Machine-learning estimates, not calculations

Task: estimate the ML-HSE06 result for the S_O-Cr_i pair in monoclinic HfO2 (P21/c) (remark: shallow levels aren't counted).
Answer: +3/+2 ionization level above the VBM 2.03 eV